ML-r2SCAN meta-GGA gives Nd₃LiGeS₇ (space group P6₃) (for T = 300 K) a heat capacity weighted anharmonic linewidth percent of frequency of 1.95.
ML-r2SCAN+rVV10 gives Rb₂UPuSe₄ (space group P2/m) an estimated band gap with spin-orbit coupling of 0.00 eV.